Estimates for ideal, clean interfaces

surrogate r²SCAN+rVV10 run on film of CaF2-type nickel disilicide (110) on tetragonal niobium arsenide (103) finished: work of separation = 1.7 J/m²
surrogate r²SCAN+rVV10 run on platinum(111)/N-terminated Ti₃AlN(111) (antiperovskite structure) interface (remark: this method has passed no lab check, and failed one on pairs that react) finished: work of separation = 4.1 J/m²
surrogate r²SCAN+rVV10 run on film of Nowotny–Juza lithium zinc nitride (110) on spinel zinc rhodium oxide (110) finished: work of separation = 2.2 J/m²
surrogate r²SCAN+rVV10 run on film of body-centered cubic tungsten(110) on orthorhombic bismuth vanadate (010) (remark: this method failed a lab check: work of separation) finished: work of separation = 2 J/m²
surrogate r²SCAN+rVV10 run on film of orthorhombic chromium monoboride (010) on face-centered cubic rhodium(100) finished: work of separation = 5.5 J/m²
surrogate r²SCAN+rVV10 run on P63/mmc AlTi4N3(0001) on P21/c TaON(100) (remark: this method failed a lab check: work of separation) finished: work of separation = 3.8 J/m²
surrogate r²SCAN+rVV10 run on film of monoclinic Ir₄Si₅(001) on cubic Mo₃Ge(111) finished: work of separation = 4.5 J/m²
surrogate r²SCAN+rVV10 run on film of B32 LiGa(111) on α-Co₂Si(101) finished: work of separation = 2.3 J/m²
surrogate r²SCAN+rVV10 run on film of cubic silicon(100) on cubic rubidium iodide (110) finished: work of separation = 0.4 J/m²
surrogate r²SCAN+rVV10 run on aluminum(001)/VSi-terminated trivanadium silicide (001) (A15 structure) interface (remark: this method has passed no lab check, and failed one on pairs that react) finished: work of separation = 3.2 J/m²
surrogate r²SCAN+rVV10 run on film of cubic MgPd(110) on silicon carbide (100) (F-43m) (remark: this method failed a lab check: work of separation) finished: work of separation = 3.9 J/m²